Estimated by a model fitted to DFT

Q: What does surrogate HSE06 give for Be on Si's site next to Ge on C's site in 4H-SiC (remark: shallow levels aren't counted)?
A: The +1/0 level, VBM-referenced is 0.44 eV.

Q: What does ML-estimated HSE06 give for a Ti_Mg substitution paired with Zr on the Mg site in rock-salt MgO (remark: shallow levels aren't counted)?
A: The ε(+3/+2) above the valence band maximum is 3.91 eV.

Task: estimate the surrogate HSE06 result for a complex of Sc on the Ga site and the O vacancy in β-Ga2O3.
Answer: E_B (neutral) -0.17 eV

Task: estimate the ML-estimated HSE06 result for Ge on the W site next to Mn substituting for W in 2H-WSe2 (remark: shallow levels aren't counted).
Answer: ε(0/-1) above the valence band maximum 0.41 eV